Surrogate-model predictions for materials that may not exist (not simulated directly).

When the (10-1) surface plane of Sb3AsO6 (Pc, monoclinic) is calculated with ML-r2SCAN+rVV10, the valence band maximum below the vacuum level is 5.76 eV.